Machine-learning estimates for known or invented materials

[an ML model of a dielectric-dependent hybrid + spin-orbit coupling] β-Ga1.25Al0.75O3/β-Ga1.5In0.5O3 heterojunction, (−201) orientation, at the in-plane lattice constant of β-Ga2O3 (remark: this method failed a lab check): valence band step from β-In0.5Ga1.5O3 to β-Al0.75Ga1.25O3 = -0.41 eV
[ML-r2SCAN] PrRhS4Sc2Se2 (P-3m1), at 300 K: isotope-pure lattice thermal conductivity (LTC) = 4.3 W/mK